Estimated by a model fitted to DFT

Within surrogate HSE06, a pair made of substitutional silver on the aluminum site and substitutional silicon on the aluminum site in α-Al2O3 is found to have a binding energy (positive if they attract) (Ag_Al(-2) + Si_Al(-1) → Ag_Al–Si_Al(-3)) of -0.05 eV.
A pair made of substitutional fluorine on the oxygen site and substitutional magnesium on the tin site in alpha-SnO was studied in ML-predicted HSE06, where its binding energy (positive if they attract) (Fermi level at the conduction band's bottom) equals 0.69 eV.